ML estimates for known or invented materials (not first-principles results).

Formula  Symmetry  Theory  Vibrational free energy at 298 K [meV/atom]
Mg1 Sb1 Sc3  Pm3̄m  ML-DFT-r2SCAN  -22
SiAgSnRhSe6  P-1  ML-DFT-r2SCAN  -32
Au1 C1 V3  R3̄m  ML-DFT-r2SCAN  18
H16C6Se6O7  P-1  ML-DFT-r2SCAN  161
Bi3 Ca6 Ga3 Na1 Sc1 Se17  P4̄  ML-r2SCAN+rVV10  -40
Cu1 Ga3 Se2 Te2  P4̄m2  ML-DFT-r2SCAN  -37
Al1 As1 O7 Y2  P1  ML-DFT-r2SCAN  53
Be2 Cr1 O3  Cmc2₁  ML-DFT-r2SCAN  83
NaSiAlO4  Pna21  ML-DFT-r2SCAN  65
Sr8Si7HN9  Pmn21  ML-DFT-r2SCAN  32
Al2 Ba3 N4  Pnma  ML-DFT-r2SCAN  18
Ag1 Ge9 Se23 V4  P3̄m1  ML-r2SCAN+rVV10  -30